Estimates, from a fitted model

For each compound: ML-estimated polycrystalline Poisson's ratio; ML-estimated formation energy [eV/atom]; ML-estimated melting temperature [K]
Sr8Mn2FeCu8 is 0.31 0.00 810
BCr2Ge is 0.22 -0.26 1600
C2Mo5Si is 0.29 -0.23 2400